{"compound": "ZnTe0.6875S0.3125/InSb0.0625P0.9375, strained to GaSb (001)", "method": "ML-HSE06+SOC", "remark": "this method failed a lab check", "electron barrier from the first layer into the second [eV]": -0.68}
{"compound": "LaYCuTe2K", "space_group": "Cmcm", "method": "ML-r²SCAN", "shear modulus [GPa]": 20.5}
{"compound": "SiSb2AsPd2Se6", "space_group": "Cmc21", "method": "ML-r2SCAN+rVV10", "plasma frequency [eV]": 1.93}
{"compound": "Y2Ta8CrB7", "space_group": "P42/nmc", "method": "ML-r²SCAN", "plasma frequency [eV]": 2.78}
{"compound": "Sr3InWN5", "space_group": "I-42m", "method": "ML-r2SCAN+rVV10", "bulk modulus [GPa]": 87}
{"compound": "Ag2ZnGeS4", "space_group": "I-42m", "system": "(101) surface", "method": "ML-r²SCAN", "surface energy [J/m2]": 0.42}
{"compound": "Zr(0001)/ML MoTe2 contact", "method": "ML-r2SCAN+rVV10 with HSE06 band edges", "remark": "this method failed a lab check", "electron barrier [eV]": 0.58}
{"compound": "I4/mmm Ba2ZrO4(001) on P4/ncc Sr3SiO5(101)", "method": "ML-r2SCAN+rVV10 with HSE06 band edges", "valence offset (film less substrate) [eV]": 0.03}
{"compound": "La(001) on ZrO2(101) (tetragonal zirconia structure)", "method": "ML-r2SCAN+rVV10 with HSE06 band edges", "electron barrier [eV]": 0.87}
{"compound": "Zr3Ti3V2Ge", "space_group": "P-62m", "method": "ML-r²SCAN", "predicted band gap [eV]": 0.00}
{"compound": "TaON(100) (P21/c) covered by KMnF3(100) (Pm-3m)", "method": "ML-r2SCAN+rVV10 with HSE06 band edges", "valence offset (film less substrate) [eV]": 0.09}
{"compound": "Ti24Nb8Al3SnC16", "space_group": "P1", "method": "ML-r²SCAN", "shear modulus [GPa]": 112}
{"compound": "amorphous SiSe (atomic ratio Si:Se = 41:59)", "method": "ML-HSE", "remark": "a learned potential made the glass", "predicted gap without tail states [eV]": 2.78}
{"compound": "Ta2SnSb2", "space_group": "P-3m1", "method": "ML-r²SCAN", "shear modulus [GPa]": 24.5}
{"compound": "CaIn2", "space_group": "Cmcm", "system": "(150)-oriented surface", "method": "ML-r²SCAN", "surface energy [J/m2]": 0.69}
{"compound": "Y(0001)/ML PtSe2 contact", "method": "ML-r2SCAN+rVV10 with HSE06 band edges", "remark": "this method failed a lab check", "electron barrier [eV]": 1.22}
{"compound": "Sr6Sc2Al3Sb3Te18", "space_group": "Cmc21", "method": "ML-r2SCAN+rVV10", "mean lattice thermal conductivity with one isotope of each element at 300 K by the Boltzmann equation in r2SCAN [W/(m K)]": 0.57}
{"compound": "BaFe6As2O15", "space_group": "I-42m", "method": "ML-r2SCAN+U and HSE06", "electronic permittivity": 4.47}
{"compound": "Sr2Mg2GeSi", "space_group": "P4mm", "system": "Ge vacancy", "method": "ML-DD-RSH-CAM", "remark": "further charges may be stable", "transition level above valence band (+1/0) [eV]": 0.44}
{"compound": "B6Sb", "space_group": "R-3m", "system": "neutral V_{Sb}, under antimony-rich conditions", "method": "ML-r²SCAN", "formation energy [eV]": 4.96}
{"compound": "Na5Ag5C8N8O5", "space_group": "C2/c", "method": "ML-HSE", "predicted band gap [eV]": 3.07}
{"compound": "amorphous Si–Li–Ti–W–O–N (30.5 at.% Si, 4 at.% Li, 2.8 at.% Ti, 2.4 at.% W, 30.2 at.% O and 30.2 at.% N)", "method": "ML-r²SCAN", "remark": "a learned potential made the glass", "static dielectric constant": 8.1}
{"compound": "Mo2N on ZnS(110)", "method": "ML-r²SCAN", "interface energy [J/m²]": 1.31}
{"compound": "SrIrO3", "space_group": "Cmcm", "system": "migration of the O vacancy, path: the easiest", "method": "ML-r2SCAN on a learned potential's paths", "migration barrier [eV]": 2.37}